an ML model of a dielectric-dependent hybrid + spin-orbit coupling predicts that the β-Al$_{0.5}$In$_{0.5}$GaO$_3$/β-Ga$_2$O$_3$ heterojunction grown on β-Al$_{1.5}$Ga$_{0.5}$O$_3$(010) (remark: this method failed a lab check) has a barrier height for holes going from β-Al$_{0.5}$In$_{0.5}$GaO$_3$ to β-Ga$_2$O$_3$ of 0.3 eV. an ML model of a dielectric-dependent hybrid + spin-orbit coupling gives BaHf0.5Ti0.5O3/SrSnO3 on Y0.5Bi0.5ScO3(001) (remark: this method failed a lab check) a barrier height for holes going from BaHf$_{0.5}$Ti$_{0.5}$O$_3$ to SrSnO$_3$ of 0.6 eV. an ML model of a dielectric-dependent hybrid + spin-orbit coupling gives the Ba$_{0.5}$Sr$_{0.5}$Hf$_{0.5}$Sn$_{0.5}$O$_3$/bismuth scandate heterojunction grown on KTaO$_3$(001) (remark: this method failed a lab check) a barrier height for holes going from Ba$_{0.5}$Sr$_{0.5}$Hf$_{0.5}$Sn$_{0.5}$O$_3$ to BiScO$_3$ of -1.5 eV. an ML model of a dielectric-dependent hybrid + spin-orbit coupling predicts that the strontium zirconate/lanthanum gallate heterojunction grown on SrSnO$_3$(001) (remark: this method failed a lab check) has a barrier height for holes going from SrZrO$_3$ to LaGaO$_3$ of -0.5 eV.